Calculated results with some random noise added

SiC (P63mc), Co migration by the interstitial mechanism, 4H, charge 0, unpaired electrons: 1 | approximate HSE06 | diffusion barrier (within the (0 0 1) plane) 1.83 eV
Y3Al5O12 (Ia-3d), Ge migration by the interstitial mechanism, garnet, charge +4 | approximate r2SCAN (remark: r2SCAN's barrier changed by -0.59 eV from the smaller supercell to the larger, so it may not be converged in the cell's size; In r2SCAN a form with the displaced host atom further from the guest, or the host further rearranged, lies up to 0.6 eV below the lowest compact form) | migration enthalpy (in all three dimensions) 1.09 eV
Al2O3 (C2/m), C_O bound to a nearest-neighbour O vacancy, q = -2, θ-phase | approximate r2SCAN (remark: At the highest saddle the closed shell isn't the lowest electronic state) | migration barrier (along [0 1 0]) 4.42 eV